ML estimates for materials that may not exist (not first-principles results):

When Pd5Rh6Bi (space group Immm) is calculated with ML-DFT (r2SCAN), the interband ε2 (1.5 eV) is 36.1.
When Hf2Ir3Zn (space group P-3m1) is calculated with ML-DFT (r2SCAN), the interband ε2 (1.5 eV) is 20.9.
We ran ML-DFT (r2SCAN) on ScMn₂Al₄ (space group #139) and found that its interband ε2 (1.5 eV) is 22.9.
When Y₂Mg₂In (space group #166) is calculated with ML-DFT (r2SCAN), the interband ε2 (1.5 eV) is 18.6.
We ran ML-DFT (r2SCAN) on CrNi₂Ga₂ (space group #65) and found that its interband ε2 (1.5 eV) is 24.4.
We ran ML-r²SCAN+rVV10 on Li₃SbTe₂ (space group #71) and found that its interband ε2 (1.5 eV) is 2.75.
When Mn₂V₁₂Ge₃As₂P (space group #99) is calculated with ML-r²SCAN+rVV10, the interband ε2 (1.5 eV) is 32.9.
When Ni3Ag2Al9 (space group Immm) is calculated with ML-DFT (r2SCAN), the interband ε2 (1.5 eV) is 23.0.
We ran ML-DFT (r2SCAN) on Rh₂Zn₂B (space group #127) and found that its interband ε2 (1.5 eV) is 11.5.
We ran ML-DFT (r2SCAN) on Y3Zr4MnGa16 (space group C2/m) and found that its interband ε2 (1.5 eV) is 29.2.
We ran ML-DFT (r2SCAN) on HoGeIr (space group P-62m) and found that its interband ε2 (1.5 eV) is 17.4.
We ran ML-DFT (r2SCAN) on SrPd₉Al₂ (space group #141) and found that its interband ε2 (1.5 eV) is 24.0.
We ran ML-DFT (r2SCAN) on V3Ru3Rh2 (space group Pmmm) and found that its interband ε2 (1.5 eV) is 50.9.
We ran ML-DFT (r2SCAN) on NdTlCu₁₀Ir₂Pd₁₂ (space group #65) and found that its interband ε2 (1.5 eV) is 29.2.
We ran ML-DFT (r2SCAN) on YNi4Si3 (space group P4/mmm) and found that its interband ε2 (1.5 eV) is 13.5.
When Ni₅Ir₄ (space group #139) is calculated with ML-DFT (r2SCAN), the interband ε2 (1.5 eV) is 47.2.
We ran ML-DFT (r2SCAN) on Y₈In₄Ag₃Au₉ (space group #164) and found that its interband ε2 (1.5 eV) is 23.0.
When Ba₃Ni₂Sn₄ (space group #229) is calculated with ML-DFT (r2SCAN), the interband ε2 (1.5 eV) is 16.2.
When NbAu₄Si₂ (space group #136) is calculated with ML-DFT (r2SCAN), the interband ε2 (1.5 eV) is 25.5.
We ran ML-DFT (r2SCAN) on HfTiSb₂ (space group #166) and found that its interband ε2 (1.5 eV) is 17.7.
We ran ML-r²SCAN+rVV10 on CuSb3 (space group C2/m) and found that its interband ε2 (1.5 eV) is 34.6.
When ZrPd12In3 (space group P4/mmm) is calculated with ML-DFT (r2SCAN), the interband ε2 (1.5 eV) is 30.6.
We ran ML-DFT (r2SCAN) on Mo2Fe5Pt2 (space group Fddd) and found that its interband ε2 (1.5 eV) is 38.3.
When Sr3La6Zn4Cu6Au2 (space group P4/mmm) is calculated with ML-DFT (r2SCAN), the interband ε2 (1.5 eV) is 20.6.
When Ca₃Mg₉Al₉Ir₂ (space group #63) is calculated with ML-DFT (r2SCAN), the interband ε2 (1.5 eV) is 32.3.
We ran ML-DFT (r2SCAN) on Ti₅Zn₄Si (space group #2) and found that its interband ε2 (1.5 eV) is 23.4.
We ran ML-DFT (r2SCAN) on La₆Cu₆Ag₃Ge₁₂PtRh₂ (space group #160) and found that its interband ε2 (1.5 eV) is 18.9.
We ran ML-DFT (r2SCAN) on TaVMo₃ (space group #63) and found that its interband ε2 (1.5 eV) is 33.4.
We ran ML-DFT (r2SCAN) on Zr₄TiVSbPd (space group #5) and found that its interband ε2 (1.5 eV) is 30.6.
When Nd₃Nb₈BiC₄N₄ (space group #111) is calculated with ML-r²SCAN+rVV10, the interband ε2 (1.5 eV) is 20.0.
We ran ML-DFT (r2SCAN) on Mg₃Rh₄In (space group #166) and found that its interband ε2 (1.5 eV) is 13.4.
We ran ML-DFT (r2SCAN) on Sr₅Pd₂Au (space group #140) and found that its interband ε2 (1.5 eV) is 16.6.